ML estimates:

MnHf2B3 in R-3m, rhombohedral was studied in ML-r2SCAN, where its estimated Eg equals 0.00 eV.
Within ML-PBEsol, ReIr2Si in P1, triclinic is found to have an estimated Eg of 0.00 eV.
Within an ML model of a dielectric-dependent hybrid with spin–orbit coupling, β-(Al0.625Ga0.375)2O3/β-(Al0.375In0.625)2O3 on a (010) β-Ga2O3 substrate (remark: this method failed a lab check) is found to have a CBO (β-Al0.75In1.25O3 relative to β-Al1.25Ga0.75O3) of -1.67 eV.
amorphous As57Ti30Mg13 oxide was studied in ML-r2SCAN (remark: a learned potential made the glass), where its estimated Eg including tail states equals 3.01 eV.